# A fitted model's guesses for real and hypothetical materials (not first-principles results)

Q: What does ML-HSE06+D3 give for Ba5Sr5P4S4 (space group Cmce)?
A: The estimated direct gap Eg^dir is 1.69 eV.